A fitted model's guesses for real and hypothetical materials (not simulated directly):

Formula, Method, Remark, Work of separation W_sep [J m-2]
hexagonal Zr(0001)/hexagonal La10Si8O3(10-10) interface, ML-r2SCAN+rVV10, this method failed a lab check, 2.60
orthorhombic MgTi2O5(001)/normal spinel MgIn2S4(100) interface, ML-r2SCAN+rVV10, this method failed a lab check, 0.74
trigonal Ge2Sb2Te5(0001)/t-ZrO2(101) interface, ML-r2SCAN+rVV10, this method failed a lab check, 0.35
"FeB-type ZrGe(110)/cubic CaSe(100) interface, fit 2", ML-r2SCAN+rVV10, this method failed a lab check, 0.78
P42/mnm SnO2(110) on Pca21 PtGeSe(010), ML-r2SCAN+rVV10, this method failed a lab check, 0.81
cubic Ge(110)/orthorhombic Sc2S3(001) interface, ML-r2SCAN+rVV10, this method failed a lab check, 0.99
hexagonal V2AlC(0001)/orthorhombic Cu3Ge(001) interface, ML-r2SCAN+rVV10, this method failed a lab check, 4.09
"R-3m Sr2NBr(0001) on F-43m GaAs(100), fit 2", ML-r2SCAN+rVV10, this method failed a lab check, 0.42
cubic CsBr(110)/t-HfO2(100) interface, ML-r2SCAN+rVV10, this method failed a lab check, 0.61
orthorhombic PtO2(010)/rhombohedral Y6WO12(01-12) interface, ML-r2SCAN+rVV10, this method failed a lab check, 1.93
rhombohedral RbHoSe2(0001)/cubic Xe(110) interface, ML-r2SCAN+rVV10, this method failed a lab check, 0.12
monoclinic ZrO2(110)/tetragonal Rb2HgO2(001) interface, ML-r2SCAN+rVV10, this method failed a lab check, 0.74